Estimated by a model fitted to DFT

Calculations on N substituting for O adjacent to the Zr_O substitutional defect in monoclinic ZrO2 with ML-estimated HSE06 yield a binding energy (positive if they attract) (Fermi level at mid-gap) of 2.13 eV.

Calculations on substitutional Fe on the Hf sublattice paired with La substituting for Hf in monoclinic HfO2 with surrogate HSE06 yield a complex binding energy, Fe_Hf(+1) + La_Hf(-1) → Fe_Hf–La_Hf(0) of 0.84 eV.

Calculations on Y on Si's site next to Zr on Si's site in beta-Si3N4 with surrogate HSE06 yield a fixed-charge binding energy (q = -2) of -0.31 eV.

With surrogate HSE06, we obtain for the first-neighbour pair formed by substitutional C on the In site and an extra C atom between lattice sites in zinc-blende InP a binding energy for C_In(+1) + C_i(-1) + e⁻ → C_In–C_i(-1) of 2.28 eV.

With ML-estimated HSE06, we obtain for Au on Si's site next to Sn on Si's site in diamond cubic Si a fixed-charge binding energy (q = +1) of 0.29 eV.

With ML-predicted HSE06, we obtain for an extra, interstitial copper atom next to an extra, interstitial hydrogen atom in α-Al2O3 (space group R-3c) a binding energy for Cu_i(-1) + H_i(-1) → Cu_i–H_i(-2) of 0.32 eV.

With ML-predicted HSE06, we obtain for the C_i-N_i pair in diamond a fixed-charge binding energy (q = 0) of 4.86 eV.

With ML-estimated HSE06, we obtain for a Li_i interstitial beside interstitial H in α-quartz SiO2 a binding energy in the neutral charge state of 4.66 eV.

Calculations on K on Ga's site next to Sc on Ga's site in wurtzite GaN with ML-estimated HSE06 yield a pair binding energy (K_Ga(+2) + Sc_Ga(0) → K_Ga–Sc_Ga(+2)) of 0.09 eV.

Calculations on Ga on Si's site next to interstitial H in 3C-SiC with ML-estimated HSE06 yield a binding energy at E_F = the conduction band's bottom of 0.18 eV.

Calculations on F on N's site next to interstitial Ni in h-BN with ML-estimated HSE06 yield a binding energy (positive if they attract) (F_N(0) + Ni_i(0) → F_N–Ni_i(0)) of 2.14 eV.

With ML-HSE06, we obtain for a complex of Mo replacing an In atom and Ti in place of one In atom in bixbyite In2O3 a binding energy (positive if they attract) (Mo_In(+1) + Ti_In(+1) → Mo_In–Ti_In(+2)) of -0.29 eV.

With ML-HSE06, we obtain for the N_O-Ti_Zn complex in wurtzite ZnO (space group P63mc) a fixed-charge binding energy (q = +1) of 1.71 eV.

Calculations on Mo on Ge's site next to Na on Ge's site in α-quartz GeO2 (space group P3121) with ML-estimated HSE06 yield an association energy for Mo_Ge(+1) + Na_Ge(-1) → Mo_Ge–Na_Ge(0) of 3.06 eV.

With estimated HSE06, we obtain for Sn on Ga's site next to interstitial Ni in β-Ga2O3 a charge-neutral pair binding energy of 0.08 eV.

Calculations on the Cl_O substitutional defect paired with the Al_Si substitutional defect at nearest-neighbour distance in orthorhombic Si2N2O with ML-predicted HSE06 yield a binding energy (positive if they attract) (between neutral defects) of 5.58 eV.